These calculated values have been blurred a little, so none is exact

We ran approximate r2SCAN on migration of the C interstitial in monoclinic hafnium oxide (q = +4) and found that its migration barrier height along [0 0 1] is 0.45 eV. We ran approximate r2SCAN on migration of the Pd interstitial in tetragonal strontium titanate (q = +2) and found that its 3D migration energy barrier Em is 2.82 eV. We ran approximate HSE06 on migration of the Ge interstitial in bixbyite indium oxide (q = +2) and found that its 3D migration energy barrier Em is 1.15 eV. When migration of the N interstitial in zincblende aluminum arsenide (q = -1) is calculated with approximate HSE06, the 3D migration energy barrier Em is 1.37 eV.